Machine-learning estimates, not calculations

Within surrogate r²SCAN+rVV10, HoMg(100) on top of CaO<sub>2</sub>(001) (remark: this method failed a lab check: work of separation) is found to have an ideal work of separation of 8.37 J/m^2.
WSi<sub>2</sub>(110) on top of Y<sub>2</sub>S<sub>3</sub>(10-1) was studied in surrogate r²SCAN+rVV10 (remark: this method failed a lab check: work of separation), where its ideal work of separation equals 1.08 J/m^2.